Task: estimate the ML-r2SCAN+rVV10 with HSE06 band edges result for triclinic Bi₄O₇(110) covered by tetragonal MnPd(001) (remark: this method failed a lab check).
Answer: electron barrier height 0.52 eV

Task: estimate the ML-r2SCAN+rVV10 with HSE06 band edges result for monoclinic Gd₃BiO₃(001) covered by cubic ZrN(100) (remark: this method failed a lab check; 4f levels left out).
Answer: electron barrier height 0.74 eV

Task: estimate the ML-r2SCAN+rVV10 with HSE06 band edges result for tetragonal CdZnTe₂(112) [zincblende (110)] covered by hcp Tl(0001) (remark: this method failed a lab check).
Answer: electron barrier height 0.77 eV

Task: estimate the ML-r2SCAN+rVV10 with HSE06 band edges result for rhombohedral SnSb₂Te₄(0001) covered by fcc Ag(100) (remark: this method failed a lab check).
Answer: electron barrier height -0.24 eV

Task: estimate the ML-r2SCAN+rVV10 with HSE06 band edges result for orthorhombic SiS₂(010) covered by rutile IrO₂(110) (remark: this method failed a lab check).
Answer: electron barrier height 2.63 eV

Q: What does ML-r2SCAN+rVV10 with HSE06 band edges give for rhombohedral Ga₂O₃(0001) covered by rock-salt TbTe(100) (remark: this method failed a lab check; 4f levels left out)?
A: The electron barrier height is 0.26 eV.

Task: estimate the ML-r2SCAN+rVV10 with HSE06 band edges result for P4/mmm TiAlN2(001) [rock salt (100)] on I4/mmm CsAuCl3(001) (remark: this method failed a lab check).
Answer: electron barrier height 0.13 eV

Q: What does ML-r2SCAN+rVV10 with HSE06 band edges give for tetragonal Ba₃TiS₅(001) covered by rock-salt TbAs(100) (remark: this method failed a lab check; 4f levels left out)?
A: The electron barrier height is 1.02 eV.